Machine-learning estimates, not calculations

At the estimated r²SCAN+rVV10 level, a TiAl(101)/baddeleyite-structured ZrO2(111) stack (remark: this method failed a lab check: a work of adhesion's change between two substrates) shows a work of separation of 1.77 J/m². According to estimated r²SCAN+rVV10, the Ni2Si(001) [Pnma]/YAg(110) [Pm-3m] interface has a work of separation of 3.91 J/m². According to estimated r²SCAN+rVV10, Fd-3m ZnFe2O4(100) on F-43m ZnTe(100) has a work of separation of 1.66 J/m². According to estimated r²SCAN+rVV10, Al(111) on TiAl-ended Ti3AlC(001) (antiperovskite structure) (remark: this method has passed no lab check, and failed one on pairs that react) has a work of separation of 2.44 J/m². At the estimated r²SCAN+rVV10 level, Fm-3m YH2(111) on Cmce CoGe2(110) shows a work of separation of 2.26 J/m². At the estimated r²SCAN+rVV10 level, the Na(100) [Im-3m]/RhTe(10-10) [P63/mmc] interface shows a work of separation of 1.24 J/m². According to estimated r²SCAN+rVV10, I41md NbAs(103) on P2/c GdTaO4(010) (remark: this method failed a lab check: work of separation) has a work of separation of 0.89 J/m². According to estimated r²SCAN+rVV10, the Nb3Sn(110) [Pm-3n]/NaBr(110) [Fm-3m] interface (remark: this method failed a lab check: work of separation) has a work of separation of 0.74 J/m². At the estimated r²SCAN+rVV10 level, the MnIr(101) [P4/mmm]/NbGa3(001) [I4/mmm] interface shows a work of separation of 3.87 J/m². According to estimated r²SCAN+rVV10, the Li(100) [Im-3m]/SmRh(100) [Pm-3m] interface has a work of separation of 2.63 J/m². At the estimated r²SCAN+rVV10 level, the Ti6Ge5(010) [Ibam]/Ti3AlC2(0001) [P63/mmc] interface shows a work of separation of 3.96 J/m². At the estimated r²SCAN+rVV10 level, the Ag2BaSnSe4(001) [I222]/Ta3N5(001) [Cmcm] interface shows a work of separation of 0.84 J/m².